A fitted model's guesses for known or invented materials.

We ran ML-r2SCAN+rVV10 on amorphous Ga2O3-SiO2-SnO2-GeO2 (28.7 mol% SnO2, 25 mol% Ga2O3 and 11.2 mol% GeO2, balance SiO2) (remark: a learned potential made the glass) and found that its elastic modulus is 90 GPa. We ran ML-DFT (r2SCAN) on the (0001) intermetallic Ag2Sn6PdAu9 surface (P6_3/mmc) and found that its work function Φ is 4.48 eV.